Machine-learning estimates, not calculations

{"formula": "La(111) (Fm-3m) on HoHg(111) (Pm-3m)", "xc": "ML-r²SCAN+rVV10", "work of separation (WoS) [J/m²]": 2.09}
{"formula": "Pt₃Te₄(0001) (R-3m) on Bi(0001) (R-3m)", "xc": "ML-r²SCAN+rVV10", "work of separation (WoS) [J/m²]": 0.45}
{"formula": "Pa-3 CuS2(110) on I4/mmm NbPd3(001)", "xc": "ML-r²SCAN+rVV10", "work of separation (WoS) [J/m²]": 3.82}
{"formula": "MgPd(111) (Pm-3m) on Ti₂C(111) (Fd-3m)", "xc": "ML-r²SCAN+rVV10", "work of separation (WoS) [J/m²]": 3.58}
{"formula": "Lu(10-10) (P6₃/mmc) on IrO₂(101) (P4₂/mnm)", "xc": "ML-r²SCAN+rVV10", "work of separation (WoS) [J/m²]": 6.13}
{"formula": "Zr₂Se(010) (Pnnm) on NdGa₂(0001) (P6/mmm)", "xc": "ML-r²SCAN+rVV10", "work of separation (WoS) [J/m²]": 2.45}
{"formula": "W(111) (Im-3m) on RbLaS₂(0001) (R-3m)", "xc": "ML-r²SCAN+rVV10", "remark": "this method failed a lab check: work of separation", "work of separation (WoS) [J/m²]": 0.31}
{"formula": "Nb₃B₄(101) (Immm) on PtSi(101) (Pnma)", "xc": "ML-r²SCAN+rVV10", "work of separation (WoS) [J/m²]": 3.59}
{"formula": "LaCuO₃(01-12) (R-3c) on Y₃Al₅O₁₂(100) (Ia-3d)", "xc": "ML-r²SCAN+rVV10", "remark": "this method failed a lab check: work of separation", "work of separation (WoS) [J/m²]": 1.52}
{"formula": "PbF₂(111) (Fm-3m) on KCuO₂(010) (Cmcm)", "xc": "ML-r²SCAN+rVV10", "work of separation (WoS) [J/m²]": 0.21}
{"formula": "K₂PtCl₄(100) (P4/mmm) on RbHoS₂(0001) (R-3m)", "xc": "ML-r²SCAN+rVV10", "work of separation (WoS) [J/m²]": 0.76}
{"formula": "VB(010) (Cmcm) on LaOS(201) (Cmce)", "xc": "ML-r²SCAN+rVV10", "remark": "this method failed a lab check: work of separation", "work of separation (WoS) [J/m²]": 2.36}
{"formula": "P-6m2 LiPd(10-10) on Pm-3m NiAl(110)", "xc": "ML-r²SCAN+rVV10", "work of separation (WoS) [J/m²]": 3.53}
{"formula": "Co₂B(211) (I4/mcm) on TaO₂(110) (P4₂/mnm)", "xc": "ML-r²SCAN+rVV10", "work of separation (WoS) [J/m²]": 1.99}
{"formula": "ZrW₂(100) (Fd-3m) on CaSnO₃(100) (Pnma)", "xc": "ML-r²SCAN+rVV10", "remark": "this method failed a lab check: work of separation", "work of separation (WoS) [J/m²]": 3.31}
{"formula": "LiGa(110) (Fd-3m) on MoP(10-11) (P-6m2)", "xc": "ML-r²SCAN+rVV10", "work of separation (WoS) [J/m²]": 2.38}
{"formula": "Ba₂Nb₅O₉(001) (P4/mmm) on TmMg(100) (Pm-3m)", "xc": "ML-r²SCAN+rVV10", "work of separation (WoS) [J/m²]": 2.38}
{"formula": "film of Cu₃Au(111) on ZnTiO₃(10−14)", "xc": "ML-r²SCAN+rVV10", "remark": "this method failed a lab check: a work of adhesion's change between two substrates", "interfacial cleavage energy [J/m²]": 0.94}
{"formula": "BaAg₂(011) (Imma) on Ho₂O₂Se(01-11) (P-3m1)", "xc": "ML-r²SCAN+rVV10", "remark": "this method failed a lab check: work of separation", "work of separation (WoS) [J/m²]": 0.97}
{"formula": "Ni₃C(01-12) (R-3c) on SnSb₂Te₄(0001) (R-3m)", "xc": "ML-r²SCAN+rVV10", "remark": "this method failed a lab check: work of separation", "work of separation (WoS) [J/m²]": 1.82}
{"formula": "NbP(001) (I4₁md) on Sr₄As₂O(001) (I4/mmm)", "xc": "ML-r²SCAN+rVV10", "remark": "this method failed a lab check: work of separation", "work of separation (WoS) [J/m²]": 1.4}
{"formula": "P4/mmm CoPt(001) on F-43m GaSb(110)", "xc": "ML-r²SCAN+rVV10", "remark": "this method failed a lab check: work of separation", "work of separation (WoS) [J/m²]": 2.73}
{"formula": "Cmcm Pd3S(111) on Fm-3m Pt(100)", "xc": "ML-r²SCAN+rVV10", "work of separation (WoS) [J/m²]": 3.53}
{"formula": "Ta(110) (Im-3m) on SiO₂(101) (P4₁2₁2)", "xc": "ML-r²SCAN+rVV10", "remark": "this method failed a lab check: work of separation", "work of separation (WoS) [J/m²]": 2.7}
{"formula": "SnO₂(100) (P4₂/mnm) on PrCuS₂(001) (P2₁/c)", "xc": "ML-r²SCAN+rVV10", "work of separation (WoS) [J/m²]": 1.03}
{"formula": "NbRh₃(110) (Pm-3m) on ZrN(100) (Fm-3m)", "xc": "ML-r²SCAN+rVV10", "work of separation (WoS) [J/m²]": 3.26}
{"formula": "Fm-3m LiH(100) on Fm-3m BaSe(100)", "xc": "ML-r²SCAN+rVV10", "work of separation (WoS) [J/m²]": 0.34}
{"formula": "AgBr(100) (Fm-3m) on SrF₂(111) (Fm-3m)", "xc": "ML-r²SCAN+rVV10", "work of separation (WoS) [J/m²]": 0.34}
{"formula": "Nb₆C₅(11-1) (C2/m) on CoSi₂(110) (Fm-3m)", "xc": "ML-r²SCAN+rVV10", "work of separation (WoS) [J/m²]": 3.43}
{"formula": "AlInP₂(112) (P-4m2) [zincblende (110)] on LaScO₃(001) (Pnma)", "xc": "ML-r²SCAN+rVV10", "work of separation (WoS) [J/m²]": 1.73}
{"formula": "Cu(111) (Fm-3m) on Hf₂Si(101) (I4/mcm)", "xc": "ML-r²SCAN+rVV10", "work of separation (WoS) [J/m²]": 3.19}
{"formula": "ZrRu(111) (Pm-3m) on LaRh₂(111) (Fd-3m)", "xc": "ML-r²SCAN+rVV10", "work of separation (WoS) [J/m²]": 3.13}